# Output of a DFT surrogate for known or invented materials

Compound & Symmetry & Method & Remark & Result \\
\hline
Sr4NbFeO7 & #221 & ML-r²SCAN & without LO-TO splitting & highest phonon wavenumber at q = 0 (without LO–TO splitting) 656 cm⁻¹ \\
AgBeGaSeS2 (010) surface & #9 & ML-r2SCAN+rVV10 & - & ionization potential (IP) 6.1 eV \\
strontium metaborate & #41 & ML-r2SCAN+U & - & G-modulus 41 GPa \\
SrCuBi2 (001) surface & #129 & ML-r2SCAN+rVV10 & - & surface energy σ 0.7 J/m2 \\
YAu on diamond(001) & - & ML-r2SCAN with HSE06 band edges & this method failed a lab check & Schottky barrier height for electrons 4.5 eV \\
PdPtS2 & #47 & ML-HSE & - & electronic part of the relative permittivity (εel) 11 \\
Y4ZnS2 & #63 & ML-r²SCAN & - & room-temperature resistivity 94 μΩ-cm \\
K4Rb5Cu2Pt2C2I5 & #12 & ML-r²SCAN & - & E_f -0.8 eV per atom \\
Na6SrO4 & #186 & ML-r²SCAN & - & electronic part of the relative permittivity (εel) 2.9 \\
BiTaO4(010)/MgGeN2(010) & - & ML-r2SCAN+rVV10 with HSE06 band edges & - & Ev(BiTaO4) - Ev(MgGeN2) -1.3 eV \\
Ge(TeO3)2 & P21/c & ML-HSE06 with spin-orbit coupling & - & predicted energy gap 5.4 eV \\
Sc4ZrN2 & #194 & ML-r²SCAN & - & αV/3 at 300 K 8 ppm/°C \\